Estimates, from a fitted model

For each compound: ML-estimated band gap [eV]; ML-estimated Debye temperature θ_D [kelvins]
K2PbSe2O6, 3.95 237
P3_221 HgS0.92O0.08, 2.05 136
NaLuSe2, 3.21 240
Na0.4Rb1.6MnGe2Se6, 1.93 170
Ho3Sc2S7, 2.07 313
KCl0.48Br0.52, 7.55 194
Si3NdN5, 4.24 666
R-3 Lu0.2Bi0.8I3, 1.85 107
Cs3BaMnSi3, 0.74 144
Tl0.12Sb1.88Ru, 0.22 291
SrLi2Nb0.16Ta1.84O7, 3.79 473
KGaS1.8Se0.2, 3.20 240
Al0.15Ba0.85Si2, 0.91 311
Ba2BeS5, 2.90 246
Li2MgGe, 0.88 463
SrTi0.8Hf0.2O3, 3.28 497